{"formula": "Na4Li2Zn15O24 (sodium lithium zinc oxide)", "sg": "P1, triclinic", "xc": "ML-HSE06 hybrid DFT", "cell volume per atom [Å3/atom]": 11.6}